Estimated by a model fitted to DFT

When interstitial manganese (Mn<sub>i</sub>) diffusion in monoclinic HfO<sub>2</sub> in P2<sub>1</sub>/c (q=0) is calculated with surrogate HSE, the migration barrier is 2.65 eV. We ran ML-predicted HSE on a substitutional fluorine impurity at the silicon site neighboring a substitutional beryllium impurity at the silicon site (FSi–BeSi) in 4H-CSi (remark: shallow levels aren't counted) and found that its trap level E<sub>t</sub> − E<sub>v</sub> (3-/2-) is 3.03 eV.